Estimated by a model fitted to DFT

With ML-estimated r2SCAN+rVV10, we obtain for rhombohedral KPrO2(0001)/monoclinic AlNbO4(001) a work of interfacial separation of 0.62 J/m2. Calculations on cubic ZnGa2O4(111)/rhombohedral B6P(01-12) with ML-estimated r2SCAN+rVV10 yield a work of interfacial separation of 3.14 J/m2. With ML-estimated r2SCAN+rVV10, we obtain for rhombohedral LiPb(01-12)/orthorhombic Si2N2O(010) (remark: this method failed a lab check: work of separation) a work of interfacial separation of 1.75 J/m2. Calculations on face-centered cubic Pd(100)/fcc Cu(111) with ML-estimated r2SCAN+rVV10 yield a work of interfacial separation of 3.62 J/m2. With ML-estimated r2SCAN+rVV10, we obtain for hexagonal LaCu2(0001)/hexagonal Zr3Al3C5(0001) a work of interfacial separation of 2.73 J/m2. With ML-estimated r2SCAN+rVV10, we obtain for cubic TiIr3(111)/orthorhombic CoGe2(110) a work of interfacial separation of 4 J/m2. Calculations on Fm-3m Rh(100) on C2/c Y2MoO6(010) with ML-estimated r2SCAN+rVV10 (remark: this method failed a lab check: work of separation) yield a work of interfacial separation of 1.73 J/m2. With ML-estimated r2SCAN+rVV10, we obtain for cubic TiN(100)/half-Heusler ZrCoBi(100) (remark: this method failed a lab check: work of separation) a work of interfacial separation of 2.03 J/m2.